Machine-learning estimates, not calculations

With surrogate r2SCAN+rVV10, we obtain for hexagonal MoN(101̄0)/tetragonal Cu₂ZnGeSe₄(001) (remark: this method failed a lab check: work of separation) a work of separation W_sep of 1.26 J/m². With surrogate r2SCAN+rVV10, we obtain for monoclinic TaSe₃(101̄)/tetragonal Ti₂N(110) a work of separation W_sep of 3.27 J/m². Calculations on orthorhombic TiGe₂(001)/tetragonal PdHg(110) with surrogate r2SCAN+rVV10 yield a work of separation W_sep of 2.13 J/m². With surrogate r2SCAN+rVV10, we obtain for trigonal Te(101̄0)/cubic LuNiSb(110) a work of separation W_sep of 1.49 J/m². Calculations on hexagonal Ni₃N(101̄1)/hexagonal AlB₂(101̄1) with surrogate r2SCAN+rVV10 yield a work of separation W_sep of 4.64 J/m². Calculations on cubic LuS(100)/hexagonal LaGa₂(101̄2) with surrogate r2SCAN+rVV10 yield a work of separation W_sep of 1.33 J/m². Calculations on trigonal CdAs₂O₆(101̄0)/cubic SrS(100) with surrogate r2SCAN+rVV10 yield a work of separation W_sep of 0.89 J/m². With surrogate r2SCAN+rVV10, we obtain for tetragonal Fe₂B(101)/tetragonal AgLaOS(001) (remark: this method failed a lab check: work of separation) a work of separation W_sep of 1.89 J/m². With surrogate r2SCAN+rVV10, we obtain for Pm-3m TmTl(111) on P-1 CaGe2O5(010) (remark: this method failed a lab check: work of separation) a work of separation W_sep of 2.13 J/m². With surrogate r2SCAN+rVV10, we obtain for R-3m RbLaO2(10-14) on Fm-3m SrF2(110) a work of separation W_sep of 0.87 J/m². Calculations on tetragonal ZrAl₃(001)/WC-type MoP(0001) with surrogate r2SCAN+rVV10 yield a work of separation W_sep of 4.89 J/m². With surrogate r2SCAN+rVV10, we obtain for tetragonal ZrS(001)/cubic ZnAl₂O₄(100) (remark: this method failed a lab check: work of separation) a work of separation W_sep of 1.39 J/m².